the ordered Hf$_{1.25}$Ti$_{1.75}$C$_2$(010) surface in Cmmm, No. 65 was studied in ML-DFT-r2SCAN, where its electron work function equals 3.67 eV.
Within ML-DFT-r2SCAN, an amorphous SiO$_2$–HfO$_2$ dielectric stack incorporating a layer of Ho–Sc–O with cation fractions of 75% Ho and 25% Sc (remark: a learned potential made the glass; this method failed a lab check; the HfO2 is largely crystalline) is found to have a Vth change of -0.303 V.
A neutral Hf vacancy in YHfGa3 in Cmcm (Hf-rich) was studied in ML-r2SCAN+rVV10, where its defect formation enthalpy ΔH$_f$ equals 3.13 eV.
intermetallic MgHfWIn in Cmcm, No. 63 was studied in ML-DFT-r2SCAN, where its E$_{form}$ equals -0.06 eV per atom.
Within ML-DFT-r2SCAN, intermetallic Ti$_4$WPt$_5$ in Pmmm, No. 47 is found to have a shear modulus μ of 111 GPa.
amorphous B0.8Ga0.2O1.2 on GaN was studied in ML-r2SCAN with hybrid band edges (remark: a learned potential made the glass; this method failed a lab check), where its conduction band offset (CBO, B$_{0.8}$Ga$_{0.2}$O$_{1.2}$ relative to GaN) equals 3.51 eV.
a ScAg contact on InP(110) was studied in ML-r2SCAN with HSE06 band edges (remark: this method failed a lab check), where its φ$_{Bn}$ equals 0.16 eV.
Within ML-DFT-r2SCAN, the cadmium beryllium selenide CdBe$_7$Se$_8$ in F$\bar{4}$3m, No. 216 is found to have an average linear thermal expansivity at T = 300 K of 8.1 ×10⁻⁶ K⁻¹.
Within ML-r2SCAN+rVV10, MnS in P63/mmc (at 300 K) is found to have a monoisotopic lattice thermal conductivity of 4.2 W/mK.
Within ML-DFT-r2SCAN, intermetallic WRh$_6$Sn in P4/mmm, No. 123 is found to have a bulk modulus B$_0$ of 263 GPa.
the intermetallic Sr$_3$Lu$_5$Pd$_4$(110) surface in P4/mmm, No. 123 was studied in ML-DFT-r2SCAN, where its electron work function equals 2.91 eV.
Within ML-r2SCAN+rVV10 with HSE06 band edges, SiO$_2$(100) (rutile type) covered by TiAl(101) is found to have a φ$_{Bn}$ of 2.68 eV.